ML-r²SCAN+rVV10 predicts that orthorhombic K4BaV2S8 (Ibam) has a mean electron mass of 3.1 electron masses.